Surrogate-model predictions

When cubic TmIn₃(100) on cubic RuAl(110) is calculated with ML-predicted r²SCAN+rVV10, the work of interfacial separation is 3 J/m^2.
When cubic PbTe(110) on cubic SiGe(110) is calculated with ML-predicted r²SCAN+rVV10, the work of interfacial separation is 1.01 J/m^2.
We ran ML-predicted r²SCAN+rVV10 on P63/mmc Ti2InN(10-10) on I4/mcm BaTe2(100) (remark: this method failed a lab check: work of separation) and found that its work of interfacial separation is 0.92 J/m^2.
When tetragonal Mo₅Ge₃(100) on SiO₂(001) (I4̄2d) is calculated with ML-predicted r²SCAN+rVV10 (remark: this method failed a lab check: work of separation), the work of interfacial separation is 1.99 J/m^2.
We ran ML-predicted r²SCAN+rVV10 on tetragonal Mo₅Ge₃(110) on cubic Cu₃VSe₄(110) (remark: this method failed a lab check: work of separation) and found that its work of interfacial separation is 1.8 J/m^2.
When orthorhombic KO(110) on rhombohedral NaRhO₂(101̄4) is calculated with ML-predicted r²SCAN+rVV10, the work of interfacial separation is 0.91 J/m^2.
We ran ML-predicted r²SCAN+rVV10 on orthorhombic YGe(001) on cubic Al(111) and found that its work of interfacial separation is 1.66 J/m^2.
We ran ML-predicted r²SCAN+rVV10 on cubic ErMg(110) on cubic NdTe(100) and found that its work of interfacial separation is 1.38 J/m^2.
We ran ML-predicted r²SCAN+rVV10 on tetragonal Sr₃Ti₂O₇(001) on cubic PbSe(100) and found that its work of interfacial separation is 0.53 J/m^2.
When rhombohedral RbLaS₂(0001) on monoclinic CaAl₄O₇(110) is calculated with ML-predicted r²SCAN+rVV10, the work of interfacial separation is 0.6 J/m^2.
We ran ML-predicted r²SCAN+rVV10 on orthorhombic Ag₃Sn(001) on orthorhombic BaPd(111) and found that its work of interfacial separation is 1.51 J/m^2.
When cubic PtSn₂(111) on monoclinic Zn₃Mo₂O₉(001) is calculated with ML-predicted r²SCAN+rVV10 (remark: this method failed a lab check: work of separation), the work of interfacial separation is 0.55 J/m^2.
We ran ML-predicted r²SCAN+rVV10 on P4/mbm V3B2(110) on Fm-3m Pt(100) and found that its work of interfacial separation is 6.4 J/m^2.
When P42/mnm RuO2(100) on P21/m ZrSe3(001) is calculated with ML-predicted r²SCAN+rVV10 (remark: this method failed a lab check: work of separation), the work of interfacial separation is 0.32 J/m^2.
We ran ML-predicted r²SCAN+rVV10 on Fd-3m ZrMo2(110) on F-43m CdTe(110) (remark: this method failed a lab check: work of separation) and found that its work of interfacial separation is 2.1 J/m^2.
When tetragonal AlInP₂(112) [zincblende (110)] on cubic HoAuSn(110) is calculated with ML-predicted r²SCAN+rVV10, the work of interfacial separation is 1.54 J/m^2.
We ran ML-predicted r²SCAN+rVV10 on tetragonal CuAu(110) on cubic CuAu₃(100) and found that its work of interfacial separation is 2.86 J/m^2.
We ran ML-predicted r²SCAN+rVV10 on Cmcm VB(010) on R-3 BaSnF6(11-20) (remark: this method failed a lab check: work of separation) and found that its work of interfacial separation is 1.97 J/m^2.
We ran ML-predicted r²SCAN+rVV10 on hexagonal MoTe₂(0001) on rhombohedral Bi₂Se₃(0001) and found that its work of interfacial separation is 0.26 J/m^2.
When trigonal Ta₂C(101̄0) on monoclinic ScTaO₄(010) is calculated with ML-predicted r²SCAN+rVV10 (remark: this method failed a lab check: work of separation), the work of interfacial separation is 2.42 J/m^2.
When P-6m2 MoC(10-10) on I4/mmm Ba2ZnN2(101) is calculated with ML-predicted r²SCAN+rVV10 (remark: this method failed a lab check: work of separation), the work of interfacial separation is 0.95 J/m^2.
When orthorhombic Ni₂Si(100) on triclinic Mg₂V₂O₇(001) is calculated with ML-predicted r²SCAN+rVV10 (remark: this method failed a lab check: work of separation), the work of interfacial separation is 1.45 J/m^2.
We ran ML-predicted r²SCAN+rVV10 on hexagonal Cr₂AlC(0001) on trigonal Ti₆O(0001) and found that its work of interfacial separation is 5.35 J/m^2.
We ran ML-predicted r²SCAN+rVV10 on cubic TaIr₃(100) on cubic Ir₃Ge₇(100) and found that its work of interfacial separation is 4.28 J/m^2.